Estimated by a model fitted to DFT

{"compound": "bixbyite In2O3", "system": "complex of substitutional O on the In sublattice and Ti substituting for In", "method": "estimated HSE06", "binding energy associated with O_In(0) + Ti_In(+1) → O_In–Ti_In(+1) [eV]": 0.57}
{"compound": "Sc2O3", "system": "vacancy-assisted Sr on Sc sites (with V_Sc) [-4], bixbyite", "method": "ML-estimated HSE06", "energy barrier for diffusion (excluding formation) [eV]": 2.77}
{"compound": "corundum (Al2O3)", "system": "Li on Al's site next to interstitial O", "method": "ML-HSE06", "remark": "shallow levels aren't counted", "(-2/-4) level measured from the valence band maximum [eV]": 5.02}
{"compound": "monoclinic ZrO2", "system": "interstitial Ti atoms in the +3 charge state", "method": "estimated HSE06", "long-range migration barrier [eV]": 2.43}
{"compound": "In0.5Ga0.5As, with In and Ga in alternate (001) planes (the real alloy is mostly random)", "system": "V_Ga-V_Ga complex", "method": "ML-HSE06", "binding energy (positive if they attract) (v_Ga(-1) + v_Ga(-1) → v_Ga–v_Ga(-2)) [eV]": 0.61}
{"compound": "C", "space_group": "Fd-3m", "system": "Se on C's site next to interstitial Mn", "method": "surrogate HSE06", "binding energy for Se_C(0) + Mn_i(+1) → Se_C–Mn_i(+1) [eV]": 1.71}
{"compound": "silicon", "system": "Ag_Si-Te_Si complex", "method": "ML-HSE06", "complex binding energy for total charge -1 [eV]": 2.16}
{"compound": "C-type Y2O3", "system": "interstitial H next to interstitial Na", "method": "ML-HSE06", "binding energy for all-neutral constituents [eV]": 4.06}
{"compound": "cuprite Cu2O", "system": "Si substituting for Cu paired with a Mn_i interstitial", "method": "ML-HSE06", "defect-pair binding energy for Si_Cu(+1) + Mn_i(+1) → Si_Cu–Mn_i(+2) [eV]": 0.18}
{"compound": "rutile SnO2", "system": "Mg_Sn-O_i pair", "method": "ML-HSE06", "remark": "shallow levels aren't counted", "E(+2/+1) − E_VBM [eV]": 0.38}
{"compound": "monoclinic HfO2", "system": "single Cd atom replacing Hf adjacent to a vacancy left by a missing Hf atom", "method": "ML-estimated HSE06", "complex binding energy for total charge -4 [eV]": -0.14}
{"compound": "wurtzite GaN", "system": "Zr on Ga's site next to interstitial N", "method": "surrogate HSE06", "binding energy evaluated at mid-gap [eV]": 0.22}